Source of all values: a machine-learned model estimating the named method's output, not calculations or measurements. Some random noise has been added.

We report the ML-predicted DFT-r2SCAN bulk-to-interface transfer energy (dopant energy at the best interface site minus that in the semiconductor) for one Mn atom in an interstitial position at the boundary between Si(110) and a film of Zr5Ge3 (Mn5Si3 type) (remark: an idealized interface) as about -2.27 eV.
Note that the ML-predicted DFT-r2SCAN dopant segregation energy (best interface site relative to the semiconductor interior, negative if the interface is preferred) for the Sn-on-Si substitution sitting between the Ni3Ge (Cu3Au type) film and the Si(001) surface (remark: an idealized interface) is -0.2 eV.
Property: segregation energy per atom (most stable interface position minus a position inside the semiconductor); system: the Mn_i defect sitting between the TiIr film and the Si(001) surface (remark: an idealized interface); ML-predicted DFT-r2SCAN value: -2.5 eV.
When an extra Pt atom between lattice sites where Er meets Si(001) (remark: an idealized interface) is treated with ML-predicted DFT-r2SCAN, the segregation energy (minimum dopant energy over interface sites minus its energy within the semiconductor) is -3.78 eV.
The bulk-to-interface transfer energy (dopant energy at the best interface site minus that in the semiconductor) obtained with ML-predicted DFT-r2SCAN for the Co_i defect at the interface of Rh on Ge(110) (remark: an idealized interface) is about -1.6 eV.
With exchange and correlation described by ML-predicted DFT-r2SCAN, the solute segregation energy (energy with the dopant at its preferred interface site less that with it in the semiconductor) for Ru at an interstitial site at the interface of LaRh2 on SiGe(001) (remark: an idealized interface) is -2.5 eV.
For the interfacial segregation energy of a-HfSiO4 on Si(001) with an extra Pt atom between lattice sites at the interface (remark: an idealized interface; a learned potential made the glass), ML-predicted DFT-r2SCAN yields about -0.21 eV.
The ML-predicted DFT-r2SCAN prediction for the interfacial segregation energy (energy at the preferred interface site, taking the semiconductor interior as zero) of As on a host lattice site placed at the a-Dy0.9Si0.1O1.55-on-SiGe(001) interface (remark: an idealized interface; a learned potential made the glass) is -0.42 eV.
If ML-predicted DFT-r2SCAN is used for one Mo atom in an interstitial position at the a-AlO1.29N0.14/Si(001) interface (remark: an idealized interface; a learned potential made the glass), the resulting dopant segregation energy (best interface site relative to the semiconductor interior, negative if the interface is preferred) is -0.03 eV.
The ML-predicted DFT-r2SCAN functional places the dopant segregation energy (positive if the dopant prefers the semiconductor interior to every interface site) for the S interstitial located at the Si(001)/a-CaO boundary (remark: an idealized interface; a learned potential made the glass) at -2.00 eV.
As for Al substituting for Si at the interface of TaN (rock salt) on Si(111) (remark: an idealized interface), the interface segregation energy (referenced to the dopant inside the semiconductor, negative if the best interface site attracts it) with ML-predicted DFT-r2SCAN comes out at -1.9 eV.
For a substitutional In atom at an interface site in the ZrGe/Ge(001) stack (remark: an idealized interface), the dopant segregation energy (positive if the dopant prefers the semiconductor interior to every interface site) at the ML-predicted DFT-r2SCAN level of theory is -1.36 eV.
With exchange and correlation described by ML-predicted DFT-r2SCAN, the interface segregation energy (lowest-energy interface site minus semiconductor bulk site) for Cd on Si(110) with an interstitial Co atom at the interface (remark: an idealized interface) is about -0.90 eV.
For a system consisting of an extra F atom between lattice sites sitting between the Pd3B film and the Si(001) surface (remark: an idealized interface), the ML-predicted DFT-r2SCAN interfacial dopant segregation energy is -1.2 eV.
For the segregation energy (best interface site versus semiconductor bulk, negative values favour pile-up) for an interstitial Ag atom at the junction of a-Al0.6Nd0.4O1.5 and Si(001) (remark: an idealized interface; a learned potential made the glass), the ML-predicted DFT-r2SCAN value is -1.0 eV.
We consider the Cl_i defect at the buried interface of Pb-covered Si(001) (remark: an idealized interface), for which the ML-predicted DFT-r2SCAN segregation energy per dopant atom is -5.3 eV.
ML-predicted DFT-r2SCAN predicts the dopant segregation energy for C on a host lattice site at the interface that Ge(001) forms with Ca5Ge3 (relaxed from COD 1525750) (remark: an idealized interface) to be about -0.06 eV.
The ML-predicted DFT-r2SCAN functional places the segregation energy (final minus initial energy as the dopant leaves the semiconductor interior for the best interface site) for one F atom in an interstitial position at the buried interface of alpha-FeSi2-covered SiGe(001) (remark: an idealized interface) at -2.7 eV.
